Estimates from a network trained on simulations:

Q: What does ML-r²SCAN+rVV10 give for P-6m2 WN(0001) on I4/mcm Fe2B(101) (remark: this method failed a lab check)?
A: The ideal work of separation is 5.7 J m⁻².

Q: What does ML-r²SCAN give for YCuGa₃ (space group I4mm, #107)?
A: The plasma frequency is 4.8 eV.

Q: What does ML-r²SCAN give for AgIrTiO4 (space group P4/nmm) (at 300 K)?
A: The lattice contribution to thermal conductivity in the isotopically pure limit is 4 W/m·K.

Q: What does ML-r²SCAN give for the (1 0 1) surface of YCuTe₂ (space group Pnma, #62) (from the bulk band edges)?
A: The valence band maximum below the vacuum level is 5.0 eV.

Q: What does ML-r²SCAN give for SrLa₅Fe₆Co₃Sn₁₂ (space group P6₃/mcm, #193)?
A: The shear modulus is 45 GPa.

Q: What does ML-r²SCAN with HSE06's shift give for HfO₂–B₂O₃–ZrO₂–SiO₂ glass (56.6 mol% HfO₂, 15.6 mol% B₂O₃, 18.5 mol% ZrO₂, 9.2 mol% SiO₂) (remark: a learned potential made the glass; this method failed a lab check)?
A: The predicted optical band gap (Tauc) is 5.5 eV.

Task: estimate the ML-HSE06 with spin–orbit coupling result for In0.625Al0.375As0.5Sb0.5/Al0.6875Ga0.3125Sb on Al0.1875Ga0.8125Sb(001) (remark: this method failed a lab check).
Answer: band offset VBM(In₀.₆₂₅Al₀.₃₇₅As₀.₅Sb₀.₅) − VBM(Al₀.₆₈₇₅Ga₀.₃₁₂₅Sb) -0.1 eV

Q: What does ML-r²SCAN give for a dilute Ti impurity in metallic silver?
A: The solution enthalpy referenced to the pure solute element is 0.6 eV.

Q: What does ML-r²SCAN give for Y₂TaMoGa₂C (space group Cm, #8)?
A: The shear modulus is 69 GPa.

Task: estimate the ML-r²SCAN+rVV10 result for Hg₂Sb₃Cl (space group P321, #150).
Answer: conduction-band effective mass 0.27 m_e

Q: What does ML-r²SCAN give for InAl2Sb3 (space group Cc)?
A: The optical dielectric constant calculated with r2SCAN is 11.

Q: What does ML-r²SCAN+rVV10 give for Na8W2Se9S4 (space group P31)?
A: The conduction-band effective mass is 1.9 m_e.